Estimated by a model fitted to DFT

We ran ML-HSE06 on the nearest-neighbour pair of the Fe interstitial and Ga at a site normally held by Si in β-Si3N4 and found that its binding energy (positive if they attract) (Ga_Si(-1) + Fe_i(+1) → Ga_Si–Fe_i(0)) is 0.87 eV. We ran ML-predicted HSE06 on the C_i-F_i complex in wurtzite GaN in P63mc and found that its binding energy in the neutral charge state is 2.79 eV. When N on O's site next to interstitial N in wurtzite ZnO is calculated with surrogate HSE06, the binding energy for E_F pinned at mid-gap is 1.61 eV. We ran estimated HSE06 on substitutional In on the Al sublattice paired with a Ni interstitial in theta-Al2O3 and found that its binding energy evaluated at the conduction band's bottom is 0.31 eV. When Ru migration by the interstitial mechanism in HfO2 in P21/c (monoclinic, charge +2) is calculated with ML-predicted r2SCAN, the rate-limiting migration barrier is 3.8 eV. We ran ML-estimated HSE06 on a single Sc atom replacing Si with Ge at a site normally held by Si as its nearest neighbour in diamond cubic Si in Fd-3m (remark: shallow levels aren't counted) and found that its transition level below conduction band (0/-1) is 0.82 eV. We ran ML-predicted r2SCAN on Ti interstitial in charge state +1 in ZnS in F-43m (zinc-blende) and found that its diffusion barrier is 1.28 eV. When the +1 state of I_int in zircon, ZrSiO4 is calculated with ML-estimated r2SCAN, the activation energy for migration is 0.39 eV. When Ni in interstitial configuration with charge +2 in AlAs in F-43m (zinc-blende) is calculated with ML-predicted HSE06, the migration enthalpy is 0.71 eV. We ran surrogate HSE06 on Ge in place of one Hf atom paired with La replacing a Zr atom in HfZrO4 in Pc (an ordered alloy) and found that its binding energy (attraction positive) for Ge_Hf(0) + La_Zr(0) → Ge_Hf–La_Zr(0) is 0.69 eV. When Cl on O's site next to interstitial H in C-type Sc2O3 is calculated with ML-predicted HSE06 (remark: shallow levels aren't counted), the distance of the -1/-2 level below the conduction band is 0.09 eV. When mobile interstitial W carrying total charge 0 in LaAlO3 in R-3c (rhombohedral) is calculated with surrogate HSE06, the migration enthalpy is 1.55 eV. When Zr on Si's site next to a vacancy of C in 4H-SiC is calculated with estimated HSE06 (remark: shallow levels aren't counted), the transition level above valence band (+2/+1) is 0.88 eV. We ran ML-estimated HSE06 on C on Y's site next to Ga on O's site in bixbyite Y2O3 and found that its association energy for C_Y(+1) + Ga_O(+3) → C_Y–Ga_O(+4) is 2.42 eV. We ran ML-estimated HSE06 on Ti substituting for Sn in the first coordination shell of one N atom in an interstitial position in rutile SnO2 (remark: shallow levels aren't counted) and found that its energy of the 0/-1 transition above the valence band top is 2.47 eV. We ran ML-HSE06 on migration of interstitial Zr in GaP in F-43m (zinc-blende, charge +2) and found that its migration barrier is 1.82 eV. When Si migration by the interstitial mechanism in YOF in R-3m (rhombohedral, charge 0) is calculated with ML-r2SCAN, the activation energy for migration is 1.32 eV. When a complex of Be replacing an In atom and Te replacing an O atom in bixbyite In2O3 is calculated with ML-predicted HSE06 (remark: shallow levels aren't counted), the +1/-1 charge-state transition energy above the VBM is 1.97 eV. When interstitial Ge atoms in the +4 charge state in SiO2 in P3221 (α-quartz) is calculated with estimated r2SCAN, the migration enthalpy is 0.56 eV. When the Li interstitial and an interstitial Be atom side by side in cubic diamond (C) is calculated with estimated HSE06, the neutral complex dissociation energy is 1.83 eV. We ran ML-predicted HSE06 on a complex of the Na interstitial and the Mo_Ga substitutional defect at nearest-neighbour separation in monoclinic Ga2O3 and found that its neutral-state association energy is 0.09 eV. When Sb migration by the interstitial mechanism in ZrO2 in P21/c (monoclinic, charge +1) is calculated with ML-predicted r2SCAN, the diffusion barrier is 2.35 eV. When one Sb atom in place of a host Si atom in the first coordination shell of the Bi_Ge substitutional defect in SiGe, ordered as zinc blende (the real alloy is random) is calculated with ML-HSE06 (remark: shallow levels aren't counted), the distance of the +2/+1 level below the conduction band is 0.31 eV. When substitutional Be on the Zn sublattice next to a Be_i interstitial in zinc-blende ZnSe is calculated with ML-HSE06, the binding energy, neutral complex from neutral partners is 0.45 eV. When C on La's site next to interstitial O in hexagonal La2O3 in P-3m1 is calculated with estimated HSE06, the binding energy of the complex formed via C_La(+1) + O_i(-2) → C_La–O_i(-1) is 1.36 eV. We ran ML-r2SCAN on Zr in interstitial configuration carrying total charge +2 in rhombohedral LiTaO3 and found that its rate-limiting migration barrier is 2.04 eV. We ran ML-estimated HSE06 on Sc on the Ti sublattice paired with substitutional Te on the O site at nearest-neighbour distance in rutile TiO2 and found that its binding energy for Sc_Ti(-1) + Te_O(+4) → Sc_Ti–Te_O(+3) is 0.5 eV. We ran ML-r2SCAN on interstitial B in charge state +1 in MgO in Fm-3m (rock-salt) and found that its activation energy for migration is 1.97 eV. We ran ML-estimated HSE06 on a nearest-neighbor pair of tungsten at an aluminum site and substitutional hafnium on the aluminum sublattice in wurtzite AlN and found that its association energy for Hf_Al(0) + W_Al(-2) → Hf_Al–W_Al(-2) is 1.51 eV. When a complex of Na at a B site and a Ni interstitial in bulk hexagonal BN is calculated with ML-predicted HSE06 (remark: shallow levels aren't counted), the thermodynamic 0/-1 level above the valence band is 2.65 eV. When the 1NN complex of Nb on the In sublattice with Na occupying one Ga site in InGaZnO4 in P2/m (an ordered alloy) is calculated with ML-estimated HSE06, the binding energy with pair and constituents neutral is 5.64 eV. We ran surrogate HSE06 on a Mn interstitial beside Lu on the Si site in sinoite (Si2N2O) and found that its pair binding energy (Lu_Si(-1) + Mn_i(+2) → Lu_Si–Mn_i(+1)) is 2.21 eV.